Crystal; Symmetry; System; Functional; Remark; (+1/0) charge transition level above the VBM [eV]
Na2AuSb; Cmcm, No. 63; strontium atom occupying a gold lattice site (Sr(Au)); ML-hybrid DFT (HSE06); further charges may be stable; 0.65
Ca2Sb2O7; Imma; La on Ca's site; ML-DD-RSH-CAM; further charges may be stable; 5.37